Estimated by a model fitted to DFT

At the estimated r²SCAN+rVV10 level, TmTl (111) [Pm-3m] deposited on CoGa3 (111) [P42/mnm] shows an ideal work of separation of 2.5 J/m².
According to estimated r²SCAN+rVV10, ScPt3 (100) [Pm-3m] deposited on ZrN (100) [Fm-3m] has an ideal work of separation of 3.2 J/m².
According to estimated r²SCAN+rVV10, SnF4 (001) [I4/mmm] deposited on PdSe2 (001) [Pbca] has an ideal work of separation of 0.3 J/m².
According to estimated r²SCAN+rVV10, Pd (111) [Fm-3m] deposited on W (100) [Pm-3n] has an ideal work of separation of 5.4 J/m².
At the estimated r²SCAN+rVV10 level, TmIn3 (110) [Pm-3m] deposited on GaBO3 (10-11) [R-3c] (remark: this method failed a lab check: work of separation) shows an ideal work of separation of 1.8 J/m².
According to estimated r²SCAN+rVV10, LiZnN (110) [F-43m] deposited on ZrO2 (110) [Fm-3m] has an ideal work of separation of 2.9 J/m².
According to estimated r²SCAN+rVV10, Fm-3m ZrC(100) on Fd-3m C(110) (remark: this method failed a lab check: work of separation) has an ideal work of separation of 2.3 J/m².
According to estimated r²SCAN+rVV10, Pm-3m YZn(111) on P-3m1 NiTe2(0001) has an ideal work of separation of 2.3 J/m².
According to estimated r²SCAN+rVV10, ScN (100) [Fm-3m] deposited on BeO2H2 (001) [P212121] has an ideal work of separation of 0.8 J/m².
According to estimated r²SCAN+rVV10, Sc(0001) on AlPO4(10−12) (berlinite structure) (remark: this method failed a lab check: a work of adhesion's change between two substrates) has an ideal work of separation of 2.1 J/m².
According to estimated r²SCAN+rVV10, I4/mmm Mn3Ga(001) on R-3m NaInS2(10-14) (remark: this method failed a lab check: work of separation) has an ideal work of separation of 1.8 J/m².
According to estimated r²SCAN+rVV10, Co (0001) [P63/mmc] deposited on Ga4GeO8 (20-1) [C2/m] (remark: this method failed a lab check: work of separation) has an ideal work of separation of 0.6 J/m².